Estimates for ideal, clean interfaces

formula	method	remark	work of separation [J/m²]
P3221 CaIr2P2(10-10) on Pnma SnSe(100)	ML-estimated r2SCAN+rVV10	-	1.1
tetragonal molybdenum disilicide (101)/B2 TiTc (100) interface	ML-estimated r2SCAN+rVV10	-	5.2
P63/mmc Dy(10-10) on Fdd2 Y3Ge5(001)	ML-estimated r2SCAN+rVV10	-	2.5
Y(0001) on W2C(111) (ζ-Fe2N structure)	ML-estimated r2SCAN+rVV10	this method has passed no lab check, and failed one on pairs that react	3.4
Im-3m W(100) on Cmcm CaSO4(001)	ML-estimated r2SCAN+rVV10	this method failed a lab check: work of separation	0.8
lead (001) bonded to yttrium orthovanadate (110)	ML-estimated r2SCAN+rVV10	this method failed a lab check: a work of adhesion's change between two substrates	0.4
orthorhombic dicobalt silicide (001)/cubic silver oxide (100) interface	ML-estimated r2SCAN+rVV10	this method failed a lab check: work of separation	3.2
tetragonal molybdenum dioxide (001)/L12 NbIr3 (100) interface	ML-estimated r2SCAN+rVV10	-	3